Estimates, from a fitted model

For each compound: ML-estimated Young's modulus [GPa]; ML-estimated Debye temperature Θ_D [K]; ML-estimated volume per atom [Å³]
HgSb = 46.8 140 28
Eu0.04Ta0.96 = 174 250 18.7
Sc0.9Yb1.1Si2O7 = 199 550 12.1
Ce0.08Pr0.92B5.87 = 265 680 10.1
RbPrSe2O8 = 61 300 15.4
Ti3Zr2O3N2 (Fm-3m, #225) = 296 560 11.1
Sc3AuGe = 136 330 20
Hf2GaC = 247 390 16.0
V7Co6 (R-3m, #166) = 210 450 12.2
Pd0.7Au0.3 (Fm-3m, #225) = 128 240 15.4
Ti0.82Hf0.18N = 448 710 10.0
EuIn4Cr = 79 200 24
Nb0.38Mn2.62 = 196 420 13.0
Mg3As1.99Te0.01 = 66 320 23
Ti0.3Zr0.7N0.97 = 399 620 11.4
Cr3S2 (Pnma, #62) = 146 410 13.9
CrB0.1455C0.8245 = 379 750 8.6
Zr0.68Nb0.32C = 450 720 12.3
SmTa6 = 143 220 19.9
Sc0.1Yb1.9Si2O7 = 188 490 12.5
Mn6GeC = 187 430 11.5
V0.34Nb0.66B2 = 556 900 8.6
Fe6Mo7 = 271 440 13.3
Ba2LiLaAs = 31.0 160 37
AlGa4Mn2 = 147 370 15.0
Sn2N = 75 230 19.7
ordered Si0.5Ge0.5S2 = 42.2 290 23
Zr4Ti4NbN = 149 310 18.4
holmium(III) selenide = 73 230 27
Hf5Pb6 = 98 180 23
ZrMn2Si2 = 243 530 14.3
Ti0.3Al0.7N = 406 920 9.5